{"formula": "CuInHfSe4", "sg": "Imma", "xc": "ML-HSE06+D3", "formation enthalpy [eV atom⁻¹]": -0.93}
{"formula": "largely disordered AuTi/zirconia interface", "xc": "ML-DFT-r2SCAN", "remark": "a learned potential made the glass; this method failed a lab check", "effective work function of the metal on the dielectric [eV]": 3.81}
{"formula": "trigonal BaMg2Sb2", "sg": "No. 164", "case": "(01-11) facet", "xc": "ML-r2SCAN+rVV10", "ionization energy [eV]": 3.95}
{"formula": "tetragonal BaCuTeF", "sg": "No. 129", "case": "(102) facet, from the bulk band edges", "xc": "ML-DFT-HSE06", "ionization energy [eV]": 3.95}